# Predictions of a model fitted to DFT for materials that may not exist (not calculations)

Ta2B on α-Ga2O3(0001) / ML-r2SCAN with HSE06 band edges (remark: this method failed a lab check) / electron Schottky barrier 0.13 eV
Ti3Pt4C2 (space group R-3m) / ML-PBEsol / bulk modulus B 244 GPa
Fe4MnZr (space group P6_3mc, No. 186) / ML-r²SCAN / estimated bandgap energy 0.00 eV
crystalline CrNi/a-Al2O3 interface, with 4.5 interfacial O atoms per nm² / ML-r²SCAN (remark: a learned potential made the glass) / work per unit area to separate the interface without relaxation 1.91 J m⁻²
TaRu(111)/Ba4As2O(001) stack / ML-r2SCAN+rVV10 with HSE06 band edges (remark: this method failed a lab check) / electron Schottky barrier 0.05 eV
bilayer Pr2TeI2 / ML-r2SCAN+rVV10 (remark: this method failed a lab check) / W_sep 0.216 J m⁻²
LiPb(10-11)/FeP2(010) stack / ML-r2SCAN+rVV10 (remark: this method failed a lab check) / ideal work of separation 1.42 J m⁻²
Hf14SnTcO32 (space group P1) / ML-r²SCAN / formation energy -3.52 eV atom⁻¹